Surrogate-model predictions

cubic PrB₆(111) on top of rhombohedral CaPtF₆(01-12) | estimated r²SCAN+rVV10 (remark: this method failed a lab check: work of separation) | work of separation: 1.6 J/m²
cubic HfW₂(100) on top of orthorhombic IrGe(011) | estimated r²SCAN+rVV10 | work of separation: 4.7 J/m²
fcc Pt(110) on top of cubic TiIr₃(111) | estimated r²SCAN+rVV10 | work of separation: 4.4 J/m²
orthorhombic PdGe(011) on top of hcp Tl(10-10) | estimated r²SCAN+rVV10 | work of separation: 1.5 J/m²
Ca(001) on Ta-ended TaN(0001) (ε-TaN structure) | estimated r²SCAN+rVV10 (remark: this method has passed no lab check, and failed one on pairs that react) | work of separation: 2.9 J/m²
hexagonal NiAs(10-11) on top of monoclinic TaSe₃(10-1) | estimated r²SCAN+rVV10 | work of separation: 0.7 J/m²
hexagonal NiSb(10-10) on top of fcc Pt(110) | estimated r²SCAN+rVV10 | work of separation: 3.2 J/m²
M'-GdTaO₄(001) on top of tetragonal HfO₂(100) | estimated r²SCAN+rVV10 | work of separation: 1.8 J/m²
rhombohedral LaCuO₃(10-14) on top of half-Heusler YNiSb(110) | estimated r²SCAN+rVV10 (remark: this method failed a lab check: work of separation) | work of separation: 3.2 J/m²
Pm-3m BaNbO3(100) on Fm-3m InTe(100) | estimated r²SCAN+rVV10 | work of separation: 1.3 J/m²
R-3m Y2C(0001) on P-31m PbSb2O6(11-20) | estimated r²SCAN+rVV10 (remark: this method failed a lab check: work of separation) | work of separation: 4.7 J/m²
cubic ScPd₃(111) on top of rhombohedral ZnPdF₆(0001) | estimated r²SCAN+rVV10 (remark: this method failed a lab check: work of separation) | work of separation: 4 J/m²
P-3m1 Mg3Sb2(0001) on R-3m B6O(0001) | estimated r²SCAN+rVV10 | work of separation: 1.5 J/m²
fcc Rh(110) on top of trigonal AgScSe₂(10-10) | estimated r²SCAN+rVV10 (remark: this method failed a lab check: work of separation) | work of separation: 2.2 J/m²
P4/mbm Mo3B2(100) on P-3m1 Ag2F(10-10) | estimated r²SCAN+rVV10 | work of separation: 2.8 J/m²
Fm-3m Al(111) on P63/mmc BaAgP(0001) | estimated r²SCAN+rVV10 (remark: this method failed a lab check: work of separation) | work of separation: 0.6 J/m²